Machine-learning estimates for known or invented materials (not simulated directly):

ML-HSE predicts that CsSi3Ni3AsO12 (space group P21) has an αel of 24.7 Å³ per formula unit.